Estimated by a model fitted to DFT

tetragonal K2MgH4(001) on top of tetragonal ScPO4(110)
functional: surrogate r²SCAN+rVV10
work of separation (WoS): 0.35 J/m²

monoclinic TiO(20-1) on top of hexagonal Cr2AlC(10-10)
functional: surrogate r²SCAN+rVV10
work of separation (WoS): 1.79 J/m²

CsCl-type YbIn(110) on top of bcc Mo(111)
functional: surrogate r²SCAN+rVV10
work of separation (WoS): 2.63 J/m²

fcc Cu(100) on top of orthorhombic TiSi(210)
functional: surrogate r²SCAN+rVV10
work of separation (WoS): 3.15 J/m²

hexagonal MnAs(10-10) on top of ZrSi2-type HfGe2(001)
functional: surrogate r²SCAN+rVV10
work of separation (WoS): 1.48 J/m²

TiSi2(021) [Cmcm] on top of trigonal HfTe2(0001)
functional: surrogate r²SCAN+rVV10
work of separation (WoS): 0.41 J/m²

Fm-3m CaS(100) on I-4 ZnGa2Se4(100)
functional: surrogate r²SCAN+rVV10
work of separation (WoS): 0.26 J/m²

fcc Au(111) on top of perovskite GdGaO3(110)
functional: surrogate r²SCAN+rVV10
remark: this method failed a lab check: work of separation
work of separation (WoS): 0.81 J/m²